Neural-network predictions (not first-principles results):

ML-r²SCAN+rVV10 run on SSeW [P63mc, #186], temperature: 300 finished: isotropic average of the lattice thermal conductivity tensor at 300 K without isotopic disorder (phonon Boltzmann equation, r2SCAN meta-GGA) = 77 W/m·K
ML-r²SCAN run on SrTa2V2O11 [P21/c] finished: electron effective mass m* = 1.4 m₀
ML-HSE run on Si2Te3 [P-3, #147] finished: predicted energy gap = 2.1 eV
ML-r²SCAN+rVV10 with HSE06 band edges run on Pmmn Cu3Ge(001) on F-43m CdSe(100) (remark: this method failed a lab check) finished: n-SBH = 0.3 eV
ML-r²SCAN+rVV10 run on P63mc CdS(0001)A on Fd-3m ZnAl2O4(100) (remark: this method failed a lab check) finished: work of separation (WoS) = 2.0 J/m2
ML-r²SCAN, without spin-orbit coupling run on RbKSnO3 [C2/c] finished: electron effective mass m* = 0.4 m₀
ML-HSE06+SOC run on AlGaAs (62.5% Al)–InAsP (31.25% P) heterointerface on GaAs(110) (remark: this method failed a lab check) finished: conduction band lineup (InAs0.6875P0.3125 measured from Al0.625Ga0.375As) = -0.7 eV
ML-r²SCAN run on NiSb2Sc4Zn [R-3m, #166] finished: plasma energy = 2.3 eV